Estimates for ideal, clean interfaces

[estimated r²SCAN+rVV10] SiO2 (001) (I-42d) on top of cubic SrSe (100): work of separation = 1.09 J m⁻²
[estimated r²SCAN+rVV10] rhombohedral BiAlO3 (11-20) on top of rhombohedral RbIO3 (11-20): work of separation = 0.88 J m⁻²
[estimated r²SCAN+rVV10] NiAl (110) in contact with orthorhombic perovskite-type LaGaO3 (010) (remark: this method failed a lab check: a work of adhesion's change between two substrates): work of separation = 2.02 J m⁻²
[estimated r²SCAN+rVV10] P63/mmc ZrNi3(10-10) on Fm-3m Ag(111): work of separation = 2.96 J m⁻²
[estimated r²SCAN+rVV10] cubic GaN (110) on top of orthorhombic SrCaSi (100): work of separation = 1.71 J m⁻²
[estimated r²SCAN+rVV10] rhombohedral BiFeO3 (11-20) on top of orthorhombic Bi2SiO5 (110): work of separation = 1.22 J m⁻²
[estimated r²SCAN+rVV10] cubic ScSe (100) on top of hexagonal HfB2 (11-20): work of separation = 2.37 J m⁻²
[estimated r²SCAN+rVV10] rhombohedral LiCoO2 (10-14) on top of monoclinic Ga2Se3 (010): work of separation = 0.54 J m⁻²
[estimated r²SCAN+rVV10] tetragonal FePd (101) on top of rhombohedral Pt3Te4 (0001): work of separation = 1.6 J m⁻²
[estimated r²SCAN+rVV10] orthorhombic IrSi (011) on top of cubic LaN (100) (remark: this method failed a lab check: work of separation): work of separation = 2.26 J m⁻²
[estimated r²SCAN+rVV10] P63/mmc AuSn(0001) on R-3m Ge4As2Te7(0001) (remark: this method failed a lab check: work of separation): work of separation = 1.05 J m⁻²
[estimated r²SCAN+rVV10] cubic SrTiO3 (100) on top of cubic MnSe (100): work of separation = 1.43 J m⁻²
[estimated r²SCAN+rVV10] orthorhombic FeAl3Si2 (001) on top of tetragonal FeGa3 (101) (remark: this method failed a lab check: work of separation): work of separation = 2.76 J m⁻²
[estimated r²SCAN+rVV10] α2-Ti3Al (0001) on top of tetragonal FePt (001): work of separation = 5.13 J m⁻²
[estimated r²SCAN+rVV10] orthorhombic RuB2 (001) on top of rhombohedral GaF3 (10-14) (remark: this method failed a lab check: work of separation): work of separation = 1.15 J m⁻²
[estimated r²SCAN+rVV10] P63/mcm Hf5Ge3(0001) on P63/mmc Tb(0001): work of separation = 3.05 J m⁻²
[estimated r²SCAN+rVV10] cubic TiN (100) on top of pyrite-type PtAs2 (100) (remark: this method failed a lab check: work of separation): work of separation = 1.68 J m⁻²
[estimated r²SCAN+rVV10] delafossite PtCoO2 (11-20) on top of olivine-type Ca2GeO4 (101) (remark: this method failed a lab check: work of separation): work of separation = 1.53 J m⁻²
[estimated r²SCAN+rVV10] pyrite-type PtAs2 (110) on top of cubic ZnGa2O4 (110): work of separation = 1.44 J m⁻²
[estimated r²SCAN+rVV10] antiperovskite Ti3AlC (100) on top of cubic CoAl2O4 (100) (remark: this method failed a lab check: work of separation): work of separation = 3.24 J m⁻²
[estimated r²SCAN+rVV10] cubic Laves phase ScNi2 (111) on top of zinc-blende BeTe (110) (remark: this method failed a lab check: work of separation): work of separation = 1.68 J m⁻²
[estimated r²SCAN+rVV10] Fm-3m DyH2(111) on Im-3m Nb(110): work of separation = 2.28 J m⁻²
[estimated r²SCAN+rVV10] orthorhombic CrSBr (001) on top of α-CdP2 (010): work of separation = 0.25 J m⁻²
[estimated r²SCAN+rVV10] tetragonal BaTiO3 (110) on top of orthorhombic Ag2SO4 (001): work of separation = 1.02 J m⁻²